Estimated by a model fitted to DFT

cubic Si(100) grown on cubic GaAs(100) by ML-predicted r2SCAN+rVV10 => W_sep 1.84 J m-2
C2/m Hf2Te(001) on P63/mmc InSe(0001) by ML-predicted r2SCAN+rVV10 (remark: this method failed a lab check: work of separation) => W_sep 0.55 J m-2
Cmce Ga(001) on P42/mnm SnO2(100) by ML-predicted r2SCAN+rVV10 (remark: this method failed a lab check: work of separation) => W_sep 0.95 J m-2
fluorite-type NiSi2(111) grown on orthorhombic KAs(010) by ML-predicted r2SCAN+rVV10 (remark: this method failed a lab check: work of separation) => W_sep 0.47 J m-2
MoSi2-type TaNi2(001) grown on hexagonal Mo2GaC(0001) by ML-predicted r2SCAN+rVV10 => W_sep 5.24 J m-2
P4/mmm NbRu(111) on Fm-3m TiC(100) by ML-predicted r2SCAN+rVV10 => W_sep 3.5 J m-2
film of Cu(111) on brookite-type TiO2(001) by ML-predicted r2SCAN+rVV10 (remark: this method failed a lab check: a work of adhesion's change between two substrates) => W_sep 1.12 J m-2
Fm-3m RbI(100) on I-43d Th3P4(110) by ML-predicted r2SCAN+rVV10 => W_sep 0.34 J m-2